{"compound": "orthorhombic zirconium diarsenide", "space_group": "Pnma", "method": "ML-LDA", "estimated band gap [eV]": 0.00}
{"compound": "orthorhombic CaLaCuSeS₂", "space_group": "Cmcm", "method": "ML-r2SCAN", "estimated band gap [eV]": 1.57}
{"compound": "tetragonal MnHfN₂", "space_group": "I4₁/amd", "method": "ML-r2SCAN", "estimated band gap [eV]": 0.00}
{"compound": "monoclinic Ca₁₁Al₂N₁₀", "space_group": "Cm", "method": "ML-r2SCAN", "estimated band gap [eV]": 1.05}